Y6IrSn2 (P-62m)
functional: ML-r2SCAN
ħω_p: 2.13 eV